Surrogate-model predictions

ML-HSE06 predicts that C on Si's site next to Sb on C's site in 4H-SiC in P63mc has a binding energy for neutral pair from neutral constituents (isolated defects minus complex) of 1.78 eV.
surrogate HSE06 predicts that substitutional Bi next to interstitial Na (Bi_Si–Naᵢ) in silicon (Si) has a binding energy for (Bi_Si-Naᵢ)⁺ from Bi_Si⁰ + Naᵢ⁺ (isolated defects minus complex) of -0.02 eV.
surrogate HSE06 predicts that Ba substituting for Si next to interstitial Cu (Ba_Si–Cuᵢ) in quartz (silica) in #154 has a binding energy for (Ba_Si-Cuᵢ)⁰ from Ba_Si⁻ + Cuᵢ⁺ (isolated defects minus complex) of 2.72 eV.
surrogate HSE06 gives Si on O's site next to interstitial Be in monoclinic HfO2 in P21/c a binding energy for (Si_O-Beᵢ)⁰ from Si_O²⁻ + Beᵢ²⁺ (isolated defects minus complex) of 2.31 eV.
ML-predicted HSE06 gives V_Y-mediated W_Y diffusion in bixbyite yttria (q = 0) a migration barrier of 3.35 eV.
ML-estimated HSE06 gives C substituting for O next to In substituting for Zr (C_O–In_Zr) in m-zirconium dioxide a binding energy for (C_O-In_Zr)²⁺ from C_O³⁺ + In_Zr⁻ (isolated defects minus complex) of 1.18 eV.
estimated HSE06 predicts that C on La's site next to Zn on La's site in hexagonal La2O3 in P-3m1 has a binding energy for neutral pair from neutral constituents (isolated defects minus complex) of 4.65 eV.
surrogate r2SCAN gives Mn migration by the interstitial mechanism in CdTe in F-43m (zinc-blende, charge +1) a migration barrier of 0.51 eV.
surrogate HSE06 predicts that Cu substituting for Al next to Zn substituting for Al (Cu_Al–Zn_Al) in corundum (aluminum oxide) (remark: shallow levels aren't counted) has a double acceptor level (-/2-) above Ev of 1.98 eV.
estimated HSE06 gives Ag on Ga's site next to F on O's site in beta-Ga2O3 in C2/m a binding energy for neutral pair from neutral constituents (isolated defects minus complex) of 3.8 eV.
surrogate HSE06 gives interstitial Cr next to the N self-interstitial (Crᵢ–Nᵢ) in gallium nitride (GaN) (remark: shallow levels aren't counted) a triple donor level (3+/2+) above Ev of 0.72 eV.
ML-predicted HSE06 gives Sr substituting for Al next to Zr substituting for Al (Sr_Al–Zr_Al) in aluminum nitride (AlN) a binding energy for n-type limit, EF = Ec (isolated defects minus complex) of -0.16 eV.
estimated HSE06 predicts that Fe substituting for Zn next to Ge substituting for Zn (Fe_Zn–Ge_Zn) in IGZO (InGaZnO₄) in #10 (an ordered alloy) has a binding energy for neutral pair from neutral constituents (isolated defects minus complex) of 0.08 eV.
ML-HSE06 gives V_Te-mediated F_Te diffusion in zinc telluride (ZnTe) (q = -1) a migration barrier of 2.1 eV.
ML-estimated HSE06 predicts that interstitial H next to interstitial Na (Hᵢ–Naᵢ) in germanium (Ge) has a binding energy for (Hᵢ-Naᵢ)⁰ from Hᵢ⁻ + Naᵢ⁺ (isolated defects minus complex) of 0.84 eV.
ML-HSE06 gives Geᵢ diffusion in zinc-blende boron arsenide (q = 0) a migration barrier of 1.55 eV.
estimated HSE06 predicts that La on Hf's site next to O on Zr's site in HfZrO4 in Pc (an ordered alloy) has a binding energy for (La_Hf-O_Zr)⁵⁻ from La_Hf⁻ + O_Zr⁴⁻ (isolated defects minus complex) of 0.47 eV.